# A fitted model's guesses for known or invented materials

According to ML-r2SCAN meta-GGA, V2CrRe2Ru in Pmma has a shear modulus of 139 GPa.
At the ML-r2SCAN+rVV10 level, K2CaSnSe4 in P21 shows a hole mass of 1.41 m_e.